At the ML-r2SCAN with HSE06 band edges level, a nitrogen-for-oxygen substitution in magnesium molybdate (space group C2/m) (remark: further charges may be stable) shows a (-/0) acceptor level above the valence band of 1.97 eV.
According to ML-DD-RSH-CAM, a vacancy on the rhodium sublattice in CrNa$_{4}$Rh$_{3}$S$_{8}$ (space group R$\bar{3}$m) (remark: further charges may be stable) has a (-/0) acceptor level above the valence band of 1.16 eV.
At the ML-HSE06 level, S on Al's site in BeAl2S4 (space group Pnma) (remark: further charges may be stable) shows a (-/0) acceptor level above the valence band of 1.90 eV.
According to ML-r2SCAN+rVV10 with HSE06 band edges, a vacancy on the sulfur sublattice in Mo$_{3}$S$_{8}$W (space group P$\bar{6}$m2) (remark: further charges may be stable) has a (-/0) acceptor level above the valence band of 0.85 eV.